Within ML-r2SCAN meta-GGA, Ba8Pd3Au (R-3m) is found to have a T_Debye of 104 K.
MnCoPtZn (F-43m) was studied in ML-r2SCAN meta-GGA, where its unscreened intraband plasma energy equals 4.52 eV.
Within ML-r2SCAN meta-GGA, Sr2NiCu3Ge4 (P-4m2) is found to have a reflectivity at the dip of 31.3 %.
Re2Cl3Se (Pm) was studied in ML-r2SCAN+rVV10, where its phonon free energy at 200 K equals 15.7 meV/atom.